Neural-network predictions for possibly hypothetical materials (not simulated directly):

ML-DFT-r2SCAN run on ordered Ba0.5Sr0.5F2 (R-3m, no. 166) finished: hole mass = 5.5 m_e